Approximate values from a learned model for real and hypothetical materials

formula & space group & method & result \\
\hline
Sc$_2$B$_3$N$_5$ & C2 & an ML model of an optimally tuned hybrid with spin-orbit coupling & predicted band gap 3.02 eV \\
MgAu$_8$Al$_2$ intermetallic & C2/m & ML-DFT (r2SCAN) & ΔH$_f$ -0.29 eV atom⁻¹ \\